# Approximate values from a learned model for possibly hypothetical materials

[ML-r2SCAN+rVV10 with HSE06 band edges] monolayer Bi2Te3/As(01-12) (remark: this method failed a lab check): Schottky barrier height for electrons = -0.53 eV
[ML-r2SCAN+rVV10 with HSE06 band edges] monolayer PtSe2/Sc(10-10) (remark: this method failed a lab check): Schottky barrier height for electrons = 1.64 eV
[ML-r2SCAN+rVV10 with HSE06 band edges] monolayer MoSi2N4/As(01-12) (remark: this method failed a lab check): Schottky barrier height for electrons = 0.78 eV
[ML-r2SCAN+rVV10 with HSE06 band edges] monolayer MoSSe (Se side down)/IrTe2 (remark: this method failed a lab check): Schottky barrier height for electrons = 1.16 eV